Properties predicted by machine learning for known or invented materials (not calculations):

formula & symmetry & system & theory & energy of adsorption of OH from the Heyd–Scuseria–Ernzerhof (HSE06) functional [eV] \\
\hline
Ni2Cu2Zn & C2/m & (100) surface plane & an ML model of the study of adsorption in HSE06 (starting from r²SCAN's structures) & -0.09 \\